At the ML-r2SCAN level, Ag5La4Sr (P4/mmm) shows a states at Fermi level of 0.78 per eV per atom.